Neural-network predictions for real and hypothetical materials

At the ML-DFT-r2SCAN level, As4BeSi2Zn [I-42m] shows a predicted least direct gap of 0.75 eV.
According to ML-r²SCAN+rVV10, P3RbTh2 [P-3m1] has a predicted least direct gap of 1.38 eV.